Ce5Ga3 [P2/m] was studied in ML-r2SCAN, where its root-mean-square Fermi velocity equals 1.30 ×10⁵ m/s.
orthorhombic LaMg4 [Imma, #74] was studied in ML-r2SCAN, where its root-mean-square Fermi velocity equals 3.97 ×10⁵ m/s.
orthorhombic Hf3Ni3GeB3Au2 [Cmmm, #65] was studied in ML-r2SCAN, where its root-mean-square Fermi velocity equals 3.75 ×10⁵ m/s.
Ta6GeRu [I4/mmm] was studied in ML-r2SCAN, where its root-mean-square Fermi velocity equals 4.19 ×10⁵ m/s.
Within ML-r2SCAN, IrPd2Be3 [P4/mmm] is found to have a root-mean-square Fermi velocity of 8.6 ×10⁵ m/s.
rhombohedral FrCd4As2P [R-3m, #166] was studied in ML-r2SCAN+rVV10, where its root-mean-square Fermi velocity equals 3.41 ×10⁵ m/s.
Within ML-r2SCAN+rVV10, hexagonal La3Y2Sb3 [P63/mcm, #193] is found to have a root-mean-square Fermi velocity of 2.97 ×10⁵ m/s.
Within ML-r2SCAN+rVV10, Hf2BiSb [P21/c] is found to have a root-mean-square Fermi velocity of 3.55 ×10⁵ m/s.
Ca3Cr4BiP3Au [P-62m] was studied in ML-r2SCAN, where its root-mean-square Fermi velocity equals 3.93 ×10⁵ m/s.
tetragonal Hf2Co2Rh [P4/mbm, #127] was studied in ML-r2SCAN, where its root-mean-square Fermi velocity equals 3.07 ×10⁵ m/s.
Within ML-r2SCAN, MnAl14Ge [P-3m1] is found to have a root-mean-square Fermi velocity of 6.87 ×10⁵ m/s.
Within ML-r2SCAN, MgP5Cu6 [Immm] is found to have a root-mean-square Fermi velocity of 5.66 ×10⁵ m/s.
orthorhombic Ti4PtZn3 [Pmm2, #25] was studied in ML-r2SCAN, where its root-mean-square Fermi velocity equals 2.59 ×10⁵ m/s.
Within ML-r2SCAN, monoclinic Tm5MgNi4PdAu2 [P21/m, #11] is found to have a root-mean-square Fermi velocity of 3.83 ×10⁵ m/s.
orthorhombic Ba2SnGe3 [Fmmm, #69] was studied in ML-r2SCAN, where its root-mean-square Fermi velocity equals 5.75 ×10⁵ m/s.
Ni5Ir3 [Cmmm] was studied in ML-r2SCAN, where its root-mean-square Fermi velocity equals 2.97 ×10⁵ m/s.
orthorhombic Y2CoPdAl4 [Amm2, #38] was studied in ML-r2SCAN, where its root-mean-square Fermi velocity equals 3.88 ×10⁵ m/s.
Within ML-r2SCAN, trigonal CaLa4Y4 [P-3m1, #164] is found to have a root-mean-square Fermi velocity of 2.57 ×10⁵ m/s.
Sn3Sb2P [I4/mmm] was studied in ML-r2SCAN+rVV10, where its root-mean-square Fermi velocity equals 12.5 ×10⁵ m/s.
Pd2Se3 [Pmmn] was studied in ML-r2SCAN, where its root-mean-square Fermi velocity equals 4.08 ×10⁵ m/s.
Ag5La2Ga4 [C2/m] was studied in ML-r2SCAN, where its root-mean-square Fermi velocity equals 4.89 ×10⁵ m/s.
triclinic Cu4SnTe4 [P-1, #2] was studied in ML-r2SCAN+rVV10, where its root-mean-square Fermi velocity equals 3.83 ×10⁵ m/s.
Ni15Pd5Pt12 [R-3m] was studied in ML-r2SCAN, where its root-mean-square Fermi velocity equals 3.72 ×10⁵ m/s.
rhombohedral CaAu9Bi2 [R-3m, #166] was studied in ML-r2SCAN, where its root-mean-square Fermi velocity equals 5.62 ×10⁵ m/s.